Neural-network predictions (not calculations).

ML-r2SCAN gives the (201) facet of Sr$_{2}$BaAu$_{2}$ (P4/mbm) a surface energy σ of 0.48 J m-2.
ML-r2SCAN predicts that MnTl$_{3}$Cr$_{3}$InNi$_{4}$ (P2) has a compression modulus of 90 GPa.
ML-PBEsol predicts that the (010) facet of La$_{3}$TiC$_{2}$N (Cmcm) has an E$_{vac}$ − E$_{F}$ of 2.32 eV.
ML-r2SCAN predicts that YGe$_{3}$Zn (I4mm) has an intraband plasma frequency of 5.60 eV.
ML-r²SCAN+rVV10 gives the CaSnO$_{3}$(001) (orthorhombic perovskite structure)–TiAl(101) interface (remark: this method failed a lab check) a work of separation of 3.46 J m-2.
an ML model of a dielectric-dependent hybrid + spin-orbit coupling gives the CaSnO$_{3}$/NaTa$_{0.25}$Nb$_{0.75}$O$_{3}$ interface, strained to GdScO$_{3}$ (001) (remark: this method failed a lab check) a conduction-band offset (NaTa$_{0.25}$Nb$_{0.75}$O$_{3}$ minus CaSnO$_{3}$) of -0.82 eV.
ML-HSE06 gives RbBaP$_{3}$O$_{9}$ (P-1) an estimated E$_{g}$ of 7.25 eV.
ML-r²SCAN with HSE06 band edges predicts that O vacancy in YTaO4 (I41/a) (in the growth that favours it most) (remark: further charges may be stable) has a ΔH$_{f}$ (E$_{F}$ = E$_{VBM}$ + E$_{g}$/2) of 0.24 eV.
ML-r2SCAN predicts that the (100) facet of MnNiRhGa (F-43m) has a surface energy σ of 2.17 J m-2.
ML-r²SCAN+rVV10 with HSE06 band edges predicts that the ML MoSe$_{2}$/TiTe$_{2}$ interface (remark: this method failed a lab check) has an E$_{c}$ − E$_{F}$ at the interface of 1.15 eV.
ML-HSE06 predicts that NbO(VO4) (P4/nmm) has an ε$_{∞}$ of 4.54.
ML-r2SCAN gives the (01-1) facet of Na$_{3}$La$_{8}$TiSb$_{4}$O$_{24}$ (P-1) a surface energy σ of 0.71 J m-2.
ML-r2SCAN gives the (130) surface of MgTi2NbN4 (Cmmm) an E$_{vac}$ − E$_{F}$ of 2.65 eV.
ML-r2SCAN predicts that CaSi4O9 (C2) has a static ε$_{r}$ of 7.5.
ML-r2SCAN gives Eu$_{3}$Cu$_{4}$Si$_{4}$ (I4/mmm) an estimated E$_{g}$ of 0.00 eV.
ML-r2SCAN gives the (01-18) facet of Co$_{3}$GaSn$_{2}$ (R3m) an E$_{vac}$ − E$_{F}$ of 4.50 eV.
ML-r²SCAN+rVV10 gives the (01-1) facet of Mg(HF)$_{2}$(AsF$_{6}$)$_{2}$ (P-1) a surface energy σ of 0.22 J m-2.
ML-r²SCAN+rVV10 with HSE06 band edges gives a Fd-3m ZnAl$_{2}$O$_{4}$(111)/Pnna BiTaO$_{4}$(010) junction a valence-band offset (ZnAl$_{2}$O$_{4}$ minus BiTaO$_{4}$) of -0.19 eV.
ML-DD-r²SCANH with spin-orbit coupling predicts that LiCu$_{2}$SbS$_{4}$ (I-42m) has an estimated E$_{g}$ of 1.10 eV.
ML-r2SCAN predicts that Al$_{2}$InN$_{3}$ (Cm) has a clamped-ion permittivity ε$_{∞}$ computed with the r2SCAN functional of 5.03.
ML-r²SCAN+rVV10 gives C$_{9}$H$_{7}$NO$_{4}$Zn (C2/c) a compression modulus of 25.6 GPa.
an ML model of a dielectric-dependent hybrid + spin-orbit coupling gives SrHfO3/PbGeO3 on K0.5Ag0.5NbO3(001) (remark: this method failed a lab check) a valence-band offset (SrHfO$_{3}$ minus PbGeO$_{3}$) of -1.14 eV.
ML-r²SCAN+rVV10 with HSE06 band edges predicts that the YAlO$_{3}$(010) (orthorhombic perovskite structure)–Sn(100) interface has an E$_{c}$ − E$_{F}$ at the interface of 3.80 eV.
ML-r²SCAN+rVV10 gives amorphous Si-Al-Sr-O (cation ratio Si:Al:Sr = 46:36:18) (remark: a learned potential made the glass) a ΔE$_{form}$ of -3.16 eV atom⁻¹.
ML-r²SCAN+rVV10 gives Ca$_{3}$H$_{2}$O$_{2}$ (R-3m) (temperature: 300) a directionally averaged lattice thermal conductivity κ$_{l}$ at 300 K for a monoisotopic composition (Peierls–Boltzmann equation, r2SCAN) of 11.4 W/m-K.
ML-r2SCAN predicts that Au$_{3}$Sn (P4/mmm) has an unscreened plasma frequency ω$_{p}$ from the r²SCAN functional of 7.03 eV.
ML-r2SCAN gives Y$_{3}$Fe$_{2}$Ge$_{4}$ (C2/m) an unscreened plasma frequency ω$_{p}$ from the r²SCAN functional of 1.71 eV.
ML-r2SCAN gives YPd$_{3}$/InGaAs$_{2}$(110) an energy per unit interface area of 0.26 J m-2.
ML-HSE06 gives fluorine replacing selenium in KTlSe$_{3}$ (Cmc2$_{1}$) (remark: further charges may be stable) a (+/0) donor level above the valence band of 0.56 eV.
ML-r2SCAN predicts that TaMoN/ZnS(110) has an energy per unit interface area of 0.14 J m-2.
ML-HSE06 gives the (021) facet of Mg$_{3}$Zn$_{5}$Pt$_{4}$O$_{16}$ (Cmm2) (from the bulk band edges) an ionization potential (IP) of 6.61 eV.
ML-r2SCAN predicts that BaCa$_{2}$Y$_{2}$TaAg$_{6}$ (Amm2) has an intraband plasma frequency of 2.84 eV.